crystal  method  remark  estimated optical band gap E$_g$ from the Tauc plot [eV]
amorphous zirconium silicon oxynitride (Si/(Zr+Si) = 0.5, N/(N+O) = 0.5)  ML-r²SCAN with HSE06's shift  a learned potential made the glass; this method failed a lab check  3.5
amorphous Ta50Nb40Al10 oxide  ML-r²SCAN with HSE06's shift  a learned potential made the glass; this method failed a lab check  4.4
amorphous Te$_{0.64}$Sb$_{0.36}$  ML-r²SCAN with HSE06's shift  a learned potential made the glass; this method failed a lab check  0.6
amorphous Hf96W4 oxide  ML-r²SCAN with HSE06's shift  a learned potential made the glass; this method failed a lab check  4.7
amorphous Nb$_{0.38}$Se$_{0.32}$Ge$_{0.15}$P$_{0.15}$  ML-r²SCAN with HSE06's shift  a learned potential made the glass; this method failed a lab check  2.0
amorphous Ge$_{0.47}$Te$_{0.46}$In$_{0.07}$  ML-r²SCAN with HSE06's shift  a learned potential made the glass; this method failed a lab check  0.3
amorphous Al62Ba38 oxide  ML-r²SCAN with HSE06's shift  a learned potential made the glass; this method failed a lab check  5.2
amorphous Ta54Mo42Si4 oxide  ML-r²SCAN with HSE06's shift  a learned potential made the glass; this method failed a lab check  4.1
amorphous Sb57Ga4Te39  ML-r²SCAN with HSE06's shift  a learned potential made the glass; this method failed a lab check  0.4
amorphous As$_{0.55}$Te$_{0.45}$  ML-r²SCAN with HSE06's shift  a learned potential made the glass; this method failed a lab check  0.7
amorphous Pb$_{0.52}$Ti$_{0.48}$O$_{1.48}$  ML-r²SCAN with HSE06's shift  a learned potential made the glass; this method failed a lab check  3.5
amorphous Te$_{0.75}$Ba$_{0.23}$W$_{0.02}$O$_{1.79}$  ML-r²SCAN with HSE06's shift  a learned potential made the glass; this method failed a lab check  3.7
amorphous Hf$_{0.42}$Ge$_{0.37}$Te$_{0.21}$  ML-r²SCAN with HSE06's shift  a learned potential made the glass; this method failed a lab check  1.9
amorphous Zr$_{0.5}$Ta$_{0.5}$O$_{2.25}$  ML-r²SCAN with HSE06's shift  a learned potential made the glass; this method failed a lab check  4.8
amorphous S$_{0.47}$Ge$_{0.38}$In$_{0.15}$  ML-r²SCAN with HSE06's shift  a learned potential made the glass; this method failed a lab check  0.7
amorphous In52Si24Ga24 oxide  ML-r²SCAN with HSE06's shift  a learned potential made the glass; this method failed a lab check  3.0
amorphous Si$_{0.77}$B$_{0.12}$Mg$_{0.11}$O$_{1.83}$  ML-r²SCAN with HSE06's shift  a learned potential made the glass; this method failed a lab check  7.2
amorphous Hf43La31Si26 oxide  ML-r²SCAN with HSE06's shift  a learned potential made the glass; this method failed a lab check  5.8
amorphous La$_{0.62}$Zr$_{0.38}$O$_{1.69}$  ML-r²SCAN with HSE06's shift  a learned potential made the glass; this method failed a lab check  5.2
amorphous Zr$_{0.54}$Ta$_{0.26}$Hf$_{0.2}$O$_{2.13}$  ML-r²SCAN with HSE06's shift  a learned potential made the glass; this method failed a lab check  4.9
amorphous S$_{0.75}$Se$_{0.14}$Ti$_{0.07}$Te$_{0.04}$  ML-r²SCAN with HSE06's shift  a learned potential made the glass; this method failed a lab check  1.7
amorphous silicon boron titanium oxynitride (B/(Si+B+Ti) = 0.15, Ti/(Si+B+Ti) = 0.11, N/(N+O) = 0.43)  ML-r²SCAN with HSE06's shift  a learned potential made the glass; this method failed a lab check  3.6
amorphous Si$_{0.77}$Ti$_{0.14}$Na$_{0.09}$O$_{1.86}$  ML-r²SCAN with HSE06's shift  a learned potential made the glass; this method failed a lab check  4.9
amorphous Si$_{0.34}$B$_{0.29}$Al$_{0.28}$P$_{0.09}$O$_{1.76}$  ML-r²SCAN with HSE06's shift  a learned potential made the glass; this method failed a lab check  7.2
amorphous Zr69Co20W11 oxide  ML-r²SCAN with HSE06's shift  a learned potential made the glass; this method failed a lab check  4.2
amorphous Si$_{0.86}$K$_{0.14}$O$_{1.79}$  ML-r²SCAN with HSE06's shift  a learned potential made the glass; this method failed a lab check  7.0
amorphous Ge$_{0.33}$Se$_{0.23}$Te$_{0.22}$S$_{0.22}$  ML-r²SCAN with HSE06's shift  a learned potential made the glass; this method failed a lab check  1.1
amorphous lanthanum zirconium oxynitride (Zr/(La+Zr) = 0.13, N/(N+O) = 0.39)  ML-r²SCAN with HSE06's shift  a learned potential made the glass; this method failed a lab check  2.8
amorphous zirconium aluminum oxynitride (Al/(Zr+Al) = 0.21, N/(N+O) = 0.19)  ML-r²SCAN with HSE06's shift  a learned potential made the glass; this method failed a lab check  3.8
amorphous Si70Al26P4 oxide  ML-r²SCAN with HSE06's shift  a learned potential made the glass; this method failed a lab check  6.8
amorphous silicon germanium oxynitride (Ge/(Si+Ge) = 0.1, N/(N+O) = 0.42)  ML-r²SCAN with HSE06's shift  a learned potential made the glass; this method failed a lab check  4.7
amorphous Si63Ca33B4 oxynitride with 42% N  ML-r²SCAN with HSE06's shift  a learned potential made the glass; this method failed a lab check  5.2